{"formula": "Sc3Rh4Te", "sg": "R-3m", "xc": "ML-DFT-r2SCAN", "Young's modulus of elasticity [GPa]": 70}